These calculated values have been blurred a little, so none is exact

| formula | symmetry | system | method | remark | result |
|---|---|---|---|---|---|
| zinc-blende AlAs | - | nearest-neighbor pair of a missing As atom and substitutional O on the As sublattice | approximate HSE06 | the host may rearrange around O_As–v_As(-1); O_As–v_As(-2) can rearrange into a lower defect; O_As–v_As can rearrange into a lower defect; at or just beyond a band edge in HSE06 | ε(-1/-2) − E_V 1.97 eV |
| silicon | - | Au on Si's site next to interstitial C | approximate HSE06 | Au_Si–C_i(-1) can rearrange into a lower defect; Au_Si–C_i can rearrange into a lower defect | ε(-1/-2) above the valence band maximum 1.07 eV |
| wurtzite GaN | P63mc | Li atom at an interstitial site beside an As atom occupying a N site | approximate HSE06 | - | transition level above valence band (+2/+1) 0.18 eV |
| 4H-SiC | P63mc | Ga on Si's site next to P on C's site | approximate HSE06 | at or just beyond a band edge in HSE06 | +1/0 charge-state transition energy above the VBM 0.23 eV |
| α-quartz SiO2 | - | substitutional B on the Si sublattice | approximate HSE06 | - | +1/0 thermodynamic level (from VBM) -0.01 eV |
| o-HfO2 | Pca21 | nitrogen atom occupying an oxygen site | approximate HSE06 | the host may rearrange around N_O(+5); N_O(+5) may not be converged | +5/+3 level, VBM-referenced 0.97 eV |
| C | Fd-3m | N on C's site next to S on C's site | approximate HSE06 | N_C–S_C(-1) has rearranged away from the named sites; N_C–S_C(-2) has rearranged away from the named sites; at or just beyond a band edge in HSE06 | thermodynamic -1/-2 level above the valence band 4.76 eV |
| wurtzite ZnO | - | first-neighbour pair formed by a vacant Zn site and Ga substituting for Zn | approximate HSE06 | - | 0/-1 charge-state transition energy above the VBM 0.76 eV |
| β-Ga2O3 | - | nearest-neighbour pair of substitutional Al on the Ga site and the Mg_Ga substitutional defect | approximate HSE06 | - | transition level above valence band (+1/0) 0.53 eV |
| HfSiO4 | I41/amd | F in place of one O atom next to a vacancy on the O site | approximate HSE06 | - | E(+1/-1) − E_VBM 5.79 eV |
| α-Al2O3 | R-3c | Y-on-Al substitution and Hf on the Al sublattice side by side | approximate HSE06 | some electrons of Hf_Al–Y_Al(-2) may be the host's own | transition level above valence band (-1/-2) 7.27 eV |
| zinc-blende GaP | - | complex of cadmium at a gallium site and a phosphorus vacancy | approximate HSE06 | - | ε(+2/0) above the valence band maximum 0.53 eV |
| HfZrO4 | Pc | Ga substituting for Hf and Al at a site normally held by Zr on neighbouring sites, an ordered alloy | approximate HSE06 | the host may rearrange around Al_Zr–Ga_Hf(+1); the host may rearrange around Al_Zr–Ga_Hf(0) | +1/0 charge-state transition energy above the VBM 0.07 eV |
| fluorite CaF2 | - | Na_Ca-V_F complex | approximate HSE06 | - | 0/-1 level, VBM-referenced 8.38 eV |
| wurtzite AlN | - | Zn substituting for Al beside a Hf_Al substitution | approximate HSE06 | - | (+1/0) level measured from the valence band maximum 0.78 eV |
| zinc-blende SiGe | - | complex of the Sb_Si substitutional defect and interstitial O at nearest-neighbour separation, an ordered alloy | approximate HSE06 | - | +1/-1 level relative to the VBM 1.03 eV |
| diamond-cubic Ge | - | nearest-neighbor pair of N on the Ge site and a Ga_Ge substitution | approximate HSE06 | - | ε(-1/-2) above the valence band maximum 0.8 eV |
| B1 MgO | - | F on the O sublattice with B occupying one Mg site as its nearest neighbour | approximate HSE06 | B_Mg–F_O can rearrange into a lower defect | ε(0/-1) above the valence band maximum 6.31 eV |
| bixbyite In2O3 | - | tin substituting for indium beside carbon on the oxygen site | approximate HSE06 | at or just beyond a band edge in HSE06 | location of ε(0/-1) above the valence band edge 2.68 eV |
| monoclinic ZrO2 | - | O vacancy | approximate HSE06 | - | +1/0 thermodynamic level (from VBM) 3.93 eV |
| InGaZnO4 | P2/m | Ga monovacancy with Hf at a site normally held by In as its nearest neighbour, an ordered alloy | approximate HSE06 | Hf_In–v_Ga(+3) can rearrange into a lower defect; the host may rearrange around Hf_In–v_Ga(+3); Hf_In–v_Ga(+2) can rearrange into a lower defect; the host may rearrange around Hf_In–v_Ga(+2); Hf_In–v_Ga can rearrange into a lower defect | location of ε(+3/+2) above the valence band edge -0.01 eV |
| C-type Y2O3 | - | F at a site normally held by O and Ca substituting for Y on neighbouring sites | approximate HSE06 | a level of Ca_Y–F_O(-1) may be missing | ε(0/-1) − E_V 5.87 eV |
| rutile SnO2 | - | gallium at a tin site | approximate HSE06 | - | +1/0 level relative to the VBM 0.91 eV |
| zinc-blende GaAs | - | Cu_Ga-Se_As pair | approximate HSE06 | - | transition level above valence band (0/-1) 0.56 eV |
| 2H-WSe2 | P63/mmc | Mo in place of one W atom next to N substituting for Se | approximate HSE06 | at or just beyond a band edge in HSE06 | (+1/0) level measured from the valence band maximum 0.26 eV |
| alpha-quartz GeO2 | - | H interstitial | approximate HSE06 | the host may rearrange around H_i(-1) | E(+1/-1) − E_VBM 5.68 eV |
| α-SnO | - | first-neighbour pair formed by Y occupying one Sn site and one H atom in an interstitial position | approximate HSE06 | at or just beyond a band edge in HSE06 | location of ε(+2/0) above the valence band edge 0.17 eV |
| β-Si3N4 | - | C on Si's site | approximate HSE06 | - | location of ε(+1/0) above the valence band edge 0.57 eV |
| hexagonal La2O3 | - | Si at a site normally held by La as a nearest neighbour of a single Y atom replacing La | approximate HSE06 | Si_La–Y_La(-1) has rearranged away from the named sites; the host may rearrange around Si_La–Y_La(-1) | transition level above valence band (+1/-1) 4.93 eV |
| molybdenite (MoS2) | P63/mmc | first-neighbour pair formed by a single Ti atom replacing Mo and a single F atom replacing S | approximate HSE06 | - | 0/-1 level, VBM-referenced 0.23 eV |
| rhombohedral LaAlO3 | - | 1NN complex of one Hf atom in place of a host Al atom with one Mg atom in place of a host Al atom | approximate HSE06 | - | E(+2/+1) − E_VBM 0.19 eV |